These calculated values have been blurred a little, so none is exact.

The approximate r2SCAN+rVV10 number for the W_sep of monoclinic titanium trisulfide (001) on top of tetragonal zirconia(001) is about 0.3 J/m2.
We report the approximate r2SCAN+rVV10 W_sep for P42/mnm MnF2(100) on P63/mmc BN(0001) as 0.4 J/m2.
With exchange and correlation described by approximate r2SCAN+rVV10, the W_sep for Pnnm FeSe2(001) on P63/mmc GaSe(0001) is 0.41 J/m2.
For orthorhombic titanium digermanide (001) on top of cubic cesium auride (110) (remark: this method failed a lab check: work of separation), the approximate r2SCAN+rVV10 W_sep is about 0.86 J/m2.
Based on approximate r2SCAN+rVV10, the W_sep for bcc potassium(100) on top of monoclinic yttrium tantalate (001) (remark: this method failed a lab check: work of separation) is estimated at 0.15 J/m2.
Note on tetragonal niobium arsenide (001) on top of c-BN(110) (remark: this method failed a lab check: work of separation): W_sep with approximate r2SCAN+rVV10 is 3.42 J/m2.
System: the gold(111)/C40-structured niobium disilicide (112̄1) interface; functional: approximate r2SCAN+rVV10; W_sep: 2.8 J/m2.
Based on approximate r2SCAN+rVV10, the W_sep for P-3m1 CaZn2As2(10-11) on Pmn21 Ag3PS4(010) is estimated at about 0.60 J/m2.
For hexagonal dihafnium sulfide (0001) on top of hexagonal Ta₂AlC(0001), the approximate r2SCAN+rVV10 W_sep is about 4.0 J/m2.
The table lists the approximate r2SCAN+rVV10 W_sep for hexagonal palladium silicide (0001) on top of body-centered tetragonal indium(101) as about 1.74 J/m2.
The approximate r2SCAN+rVV10 result for the W_sep of cubic ruthenium aluminide (111) on top of silica(110) (I4̄2d) (remark: this method failed a lab check: work of separation) is 2.3 J/m2.
The predicted W_sep for the ruthenium(0001)/delafossite-structured copper aluminum oxide (011̄2) interface (remark: this method failed a lab check: a work of adhesion's change between two substrates), using approximate r2SCAN+rVV10, is 1.67 J/m2.
When titanium disilicide (010) (Cmcm) on top of tantalum nitride (112̄0) (P6̄m2) is treated with approximate r2SCAN+rVV10, the W_sep is about 3.3 J/m2.
The approximate r2SCAN+rVV10 prediction for the W_sep of rock-salt terbium monotelluride (100) on top of Ruddlesden-Popper Ba₂ZrS₄(001) (remark: this method failed a lab check: work of separation) is about 1.03 J/m2.
In this work, the W_sep for Fd-3m YNi2(110) on Pm-3m Ti3AlN(110) at the approximate r2SCAN+rVV10 level is 4.0 J/m2.
For orthorhombic cobalt digermanide (201) on top of rhombohedral lanthanum aluminate (101̄4) (remark: this method failed a lab check: work of separation), we find the approximate r2SCAN+rVV10 W_sep to be about 0.48 J/m2.
Turning to Cmce Bi2TeO6(010) on Ibam Na3AgO2(001), the approximate r2SCAN+rVV10 W_sep amounts to about 1.05 J/m2.
